Wherever a method is named below, the value is a machine-learned estimate of what it would give, not a calculation or measurement. Some random noise has been added.

Property: neutral complex binding energy; system: Mg substituting for Si in the first coordination shell of the Cr_Si substitutional defect in silicon; estimated HSE06 value: about 1.3 eV.
For the binding energy (separated minus paired, all defects neutral) of a single W atom replacing Si next to one Zr atom in an interstitial position in SiGe, estimated HSE06 yields about 2.20 eV.
As for an interface holding Cl at 2/3 monolayer coverage between Mo(110) and PtSi(111) (MnP structure) (remark: this method has passed no lab check, and failed one on pairs that react), the relaxed separation work with estimated r2SCAN+rVV10 comes out at 0.3 J/m².
In the case of Sn(100) deposited over an amount of O equivalent to 0.85 ML on W-ended tungsten carbide-type WC(0001) (remark: not checked against measurements), the interfacial work of separation from estimated r2SCAN is 0.1 J/m².
Going by estimated HSE06, the cluster binding energy (isolated neutral vacancy and dopants minus the neutral cluster) for a single SbBeV defect in Si should be about 3.2 eV.
The short answer is that the estimated r2SCAN+rVV10 impurity-modified work of separation for TiAl(101) in contact with Al-ended Ti2AlN(0001) (211 MAX structure) across an interface containing Si at 4.7 atoms per nm² (remark: this method has passed no lab check, and failed one on pairs that react) is 2.6 J/m2.
